{"formula": "F-43m SiGe(110) on P4/nmm LaOF(001)", "xc": "ML-r²SCAN+rVV10 with HSE06 band edges", "valence offset (film less substrate) [eV]": 3.7}
{"formula": "film of tetragonal CaWO4(001) on cubic SrF2(111), fit 2", "xc": "ML-r²SCAN+rVV10 with HSE06 band edges", "valence offset (film less substrate) [eV]": 1.6}
{"formula": "film of cubic BeS(110) on hexagonal BeO(0001)A", "xc": "ML-r²SCAN+rVV10 with HSE06 band edges", "valence offset (film less substrate) [eV]": 2.8}
{"formula": "film of cubic PbTe(100) on trigonal SiO2(01-11)", "xc": "ML-r²SCAN+rVV10 with HSE06 band edges", "valence offset (film less substrate) [eV]": 3.8}
{"formula": "R-3 ZnPdF6(0001) on Pnnm InS(010), fit 2", "xc": "ML-r²SCAN+rVV10 with HSE06 band edges", "valence offset (film less substrate) [eV]": -3.0}
{"formula": "film of cubic NaCl(100) on trigonal CaMg2N2(0001)", "xc": "ML-r²SCAN+rVV10 with HSE06 band edges", "valence offset (film less substrate) [eV]": -4.2}
{"formula": "film of orthorhombic KAuO2(011) on cubic Si(110), fit 3", "xc": "ML-r²SCAN+rVV10 with HSE06 band edges", "valence offset (film less substrate) [eV]": -1.5}
{"formula": "P-31m PbSb2O6(11-20) on P63/mmc MoTe2(0001), fit 2", "xc": "ML-r²SCAN+rVV10 with HSE06 band edges", "valence offset (film less substrate) [eV]": -2.0}
{"formula": "Fdd2 Au2O3(010) on P63/mmc AgAlO2(10-10)", "xc": "ML-r²SCAN+rVV10 with HSE06 band edges", "valence offset (film less substrate) [eV]": -0.1}
{"formula": "film of cubic ZnS(110) on trigonal La2O3(0001)", "xc": "ML-r²SCAN+rVV10 with HSE06 band edges", "valence offset (film less substrate) [eV]": 1.0}
{"formula": "film of hexagonal GdInO3(11-20) on tetragonal ZrO2(100)", "xc": "ML-r²SCAN+rVV10 with HSE06 band edges", "remark": "4f levels left out", "valence offset (film less substrate) [eV]": 0.2}
{"formula": "F-43m GaN(110) on Ibam SiSe2(110), fit 2", "xc": "ML-r²SCAN+rVV10 with HSE06 band edges", "valence offset (film less substrate) [eV]": 0.4}
{"formula": "F-43m AlP(110) on C2/c BiVO4(110)", "xc": "ML-r²SCAN+rVV10 with HSE06 band edges", "valence offset (film less substrate) [eV]": 1.7}
{"formula": "film of cubic RbCl(100) on orthorhombic InSbS3(001)", "xc": "ML-r²SCAN+rVV10 with HSE06 band edges", "valence offset (film less substrate) [eV]": -1.0}
{"formula": "film of orthorhombic YF3(010) on cubic BaO(100)", "xc": "ML-r²SCAN+rVV10 with HSE06 band edges", "valence offset (film less substrate) [eV]": -5.9}
{"formula": "film of rhombohedral SrNiF6(11-20) on orthorhombic BaTiO3(100)", "xc": "ML-r²SCAN+rVV10 with HSE06 band edges", "valence offset (film less substrate) [eV]": -2.2}
{"formula": "film of cubic BaZrO3(110) on monoclinic ZrSe3(001)", "xc": "ML-r²SCAN+rVV10 with HSE06 band edges", "valence offset (film less substrate) [eV]": -1.1}
{"formula": "Pnma YScO3(110) on Pca21 HfO2(110)", "xc": "ML-r²SCAN+rVV10 with HSE06 band edges", "valence offset (film less substrate) [eV]": 0.2}
{"formula": "R-3m KLaO2(10-14) on P-4m2 Si3Ge(112) [diamond structure (110)]", "xc": "ML-r²SCAN+rVV10 with HSE06 band edges", "valence offset (film less substrate) [eV]": -2.4}
{"formula": "film of cubic KMgF3(110) on rhombohedral GeSb2Te4(0001)", "xc": "ML-r²SCAN+rVV10 with HSE06 band edges", "valence offset (film less substrate) [eV]": -5.9}
{"formula": "film of orthorhombic YAlO3(100) on tetragonal BiOBr(001), fit 2", "xc": "ML-r²SCAN+rVV10 with HSE06 band edges", "valence offset (film less substrate) [eV]": 0.1}
{"formula": "film of rhombohedral NdAlO3(11-20) on orthorhombic Ca3GeO(121)", "xc": "ML-r²SCAN+rVV10 with HSE06 band edges", "remark": "4f levels left out", "valence offset (film less substrate) [eV]": -5.3}
{"formula": "film of tetragonal CaO2(001) on cubic BaTe(100)", "xc": "ML-r²SCAN+rVV10 with HSE06 band edges", "valence offset (film less substrate) [eV]": -2.1}
{"formula": "film of rhombohedral MgAl2Se4(0001) on orthorhombic Bi2SiO5(100)", "xc": "ML-r²SCAN+rVV10 with HSE06 band edges", "valence offset (film less substrate) [eV]": 2.2}